Estimates for ideal, clean interfaces

PtSi(100) [Pnma]/BaTe3(101) [P-42_1m] was studied in ML-estimated r²SCAN+rVV10 (remark: this method failed a lab check: work of separation), where its work of separation equals 1.28 J/m². Within ML-estimated r²SCAN+rVV10, Mg3NF3(100) [Pm-3m]/Sr2In2O5(100) [Ima2] is found to have a work of separation of 1.36 J/m². K(110) on MoN(10−11) (δ-MoN structure) was studied in ML-estimated r²SCAN+rVV10 (remark: this method has passed no lab check, and failed one on pairs that react), where its work of separation equals 1.09 J/m². CuGaS2(101) [I-42d]/NiBr2(0001) [R-3m] was studied in ML-estimated r²SCAN+rVV10, where its work of separation equals 0.25 J/m².